Values estimated by a neural network for real and hypothetical materials (not calculations):

a-Ta-Hf-O (cation ratio Ta:Hf = 57:43) / ML-r2SCAN+rVV10 (remark: a learned potential made the glass) / formation energy per atom (E_form): -3.31 eV/atom
a-Si₃₃.₁Ca₄.₂B₁.₂O₄₀N₂₁.₅ / ML-r2SCAN+rVV10 (remark: a learned potential made the glass) / formation energy per atom (E_form): -2.26 eV/atom
a-IGZO (Ga:In:Zn = 58:26:16) / ML-r2SCAN+rVV10 (remark: a learned potential made the glass) / formation energy per atom (E_form): -1.88 eV/atom
amorphous Hf57Te21Bi14Ba8 oxide / ML-r2SCAN+rVV10 (remark: a learned potential made the glass) / formation energy per atom (E_form): -2.83 eV/atom
amorphous germanium-tellurium-selenium (38 at.% Ge, 15 at.% Te and 47 at.% Se) / ML-r2SCAN+rVV10 (remark: a learned potential made the glass) / formation energy per atom (E_form): -0.12 eV/atom
amorphous germanium-silicon-tellurium-sulfur (6 at.% Ge, 7 at.% Si, 43 at.% Te and 44 at.% S) / ML-r2SCAN+rVV10 (remark: a learned potential made the glass) / formation energy per atom (E_form): -0.10 eV/atom
a-Zn-Al-O (cation ratio Zn:Al = 51:49) / ML-r2SCAN+rVV10 (remark: a learned potential made the glass) / formation energy per atom (E_form): -2.46 eV/atom
amorphous titanium-zirconium-tantalum alloy (53 at.% Ti, 34 at.% Zr and 13 at.% Ta) / ML-DFT-r2SCAN (remark: a learned potential made the glass) / formation energy per atom (E_form): 0.17 eV/atom
a-B-Al-Zr-O (cation ratio B:Al:Zr = 62:25:13) / ML-r2SCAN+rVV10 (remark: a learned potential made the glass) / formation energy per atom (E_form): -2.85 eV/atom
a-Si₂₉.₈B₉.₄O₃₄.₆N₂₆.₁ / ML-r2SCAN+rVV10 (remark: a learned potential made the glass) / formation energy per atom (E_form): -1.97 eV/atom
a-Si₃₀.₇Y₆.₇O₄₄.₄N₁₈.₁ / ML-r2SCAN+rVV10 (remark: a learned potential made the glass) / formation energy per atom (E_form): -2.51 eV/atom
a-Ca-Si-O (cation ratio Ca:Si = 51:49) / ML-r2SCAN+rVV10 (remark: a learned potential made the glass) / formation energy per atom (E_form): -3.22 eV/atom